Estimates for ideal, clean interfaces

Formula; Method; Work of separation [J/m²]
P21/m Pt6Si5(001) on Pm-3m VTc(111); surrogate r2SCAN+rVV10; 5.01